amorphous Ge<sub>2</sub>AsTe<sub>2</sub> by ML-r²SCAN+rVV10 (remark: a learned potential made the glass) -> modulus of elasticity in tension 29.7 GPa
amorphous BiSbSe (atomic ratio Bi:Sb:Se = 53:26:21) by ML-r²SCAN+rVV10 (remark: a learned potential made the glass) -> modulus of elasticity in tension 28.4 GPa